Estimates, from a fitted model

Columns: ML-estimated low-frequency dielectric constant; ML-estimated band gap [electronvolts]; ML-estimated CTE [×10⁻⁶ K⁻¹]
PbTi0.13Hf0.87O3: 111, 3.68, 5.4
BeCF3: 3.57, 7.12, 26.9
Cs2Cu2O12S3: 6.3, 2.93, 17.1
Ba1.92Nd0.04Ce0.036La0.004MgGe2O7: 8.8, 5.20, 10.0
Sr2In0.4Yb0.6TaPt0.02O6.06: 26.4, 3.61, 7.8
CO3Sc: 10.1, 5.30, 9.1
Cl8InSbSr4: 10.2, 2.79, 21.0
K3H6C2AsO8: 5.6, 4.42, 31.0
Ba2HoNbCe0.0166Gd0.0014O6.036: 39.9, 3.83, 7.5
Ni3O6S: 7.1, 3.96, 11.4
Sr0.64Sm0.36MnO3 [P2/c]: 23.1, 1.43, 10.8
Be0.14Mg0.86O: 10.0, 7.69, 11.2
Al0.22Mg0.1Fe2.47O4: 18.9, 2.24, 9.3
Ca0.62Sr0.38MnO3: 36.7, 1.47, 13.5
MgH0.04F1.96: 5.3, 12.13, 10.8
Ba0.96Sr0.96Nd0.04Ce0.04MgGe2O7: 9.7, 5.06, 10.0